Estimated by a model fitted to DFT

At the ML-HSE06 level, Zn on Al's site next to interstitial F in alpha-Al2O3 (R-3c) shows a pair binding energy (Zn_Al(0) + F_i(0) → Zn_Al–F_i(0)) of 0.74 eV.

At the estimated HSE06 level, a complex of a B atom occupying a Si site and a Sn_C substitution in 4H-SiC (P63mc) (remark: shallow levels aren't counted) shows a (0/-1) level measured from the valence band maximum of 1.56 eV.

At the ML-predicted HSE06 level, N at an interstitial site in the first coordination shell of Br substituting for N in wurtzite GaN shows a binding energy (positive if they attract) (Br_N(+2) + N_i(0) → Br_N–N_i(+2)) of -0.77 eV.

According to ML-HSE06, the P_O-Zr_Hf complex in monoclinic HfO2 has a binding energy for E_F pinned at the host's own trapped hole's level of 0.04 eV.

At the surrogate HSE06 level, Cl on Si's site next to S on Si's site in diamond cubic Si shows a complex binding energy for total charge 0 of 2.7 eV.

According to estimated HSE06, the Sn_Ga-F_i pair in β-Ga2O3 has a binding energy in the neutral charge state of 3.43 eV.

According to estimated HSE06, the nearest-neighbour pair of Sr at a site normally held by Hf and B substituting for Hf in HfZrO4 (Pc) (an ordered alloy) has a E_B (neutral) of 1.8 eV.